Rough figures, taken from calculations and perturbed at random

Within approximate HSE06, Ge at an Al site paired with a H interstitial in corundum (Al2O3) is found to have a binding energy (attraction positive) for Ge_Al(-1) + H_i(-1) → Ge_Al–H_i(-2) of 0.54 eV. Within approximate HSE06, a nearest-neighbor pair of substitutional Si on the Sc sublattice and a Si_Sc substitution in cubic Sc2O3 (Ia-3) is found to have a binding energy (positive if they attract) (Si_Sc(+1) + Si_Sc(+1) → Si_Sc–Si_Sc(+2)) of -0.02 eV.